# Properties predicted by machine learning (not first-principles results)

We ran ML-r²SCAN+rVV10 on I4 Nb2 Se1 Te3 in P1 and found that its shear modulus is 11.5 GPa.

We ran ML-r²SCAN+rVV10 with HSE06 band edges on 1L ZrSe$_2$/Ni(111) (remark: this method failed a lab check) and found that its electron barrier is 0.30 eV.

When La3 Rh6 Sb5 in Pmmn is calculated with ML-DFT-r2SCAN, the plasma frequency is 2.42 eV.

We ran ML-DFT-r2SCAN on one calcium and one magnesium atom with their lattice sites swapped in Ca1 F4 Mg1 in I4/mcm (charge: 0) and found that its energy to exchange two nearby atoms is 0.89 eV.

We ran ML-DFT-HSE06 on the scheelite-type CaWO$_4$ (001) surface (from the bulk band edges) and found that its ionization potential is 8.66 eV.

When Sr6VFe6O17 in R-3 is calculated with ML-r²SCAN+U (remark: without LO-TO splitting), the highest zone-center phonon frequency is 751 cm⁻¹.

We ran ML-r²SCAN+rVV10 with HSE06 band edges on Pmc21 ScAlN2(010) [wurtzite (10-10)] on P63/mmc MoS2(0001), fit 2 and found that its valence offset (film less substrate) is 0.23 eV.

When Co3 Ho1 O6 in C2/m is calculated with ML-r²SCAN+U, the electronic permittivity is 5.50.